Estimates from a network trained on simulations for real and hypothetical materials (not first-principles results).

Q: What does ML-r2SCAN meta-GGA give for the (001) surface of Ti3Ru2Rh2 (space group I4/mmm)?
A: The adsorption energy E_ads of O at the r2SCAN level is -1.12 eV.

Q: What does an ML model of the study of adsorption in HSE06 (starting from r2SCAN's structures) give for the (100) face of ThSi (space group Fm-3m, #225)?
A: The H adsorption energy (HSE06) is -0.26 eV.

Q: What does ML-r2SCAN meta-GGA give for the (-111) surface of YGe3 (space group P-1)?
A: The adsorption energy E_ads of F at the r2SCAN level is -1.89 eV.

Task: estimate the ML model of the study of adsorption in HSE06+D4 (starting from r2SCAN's structures) result for the (110) face of AuNi7Al7S7 (space group Imm2, #44).
Answer: HSE06-D4 Ead of H -0.70 eV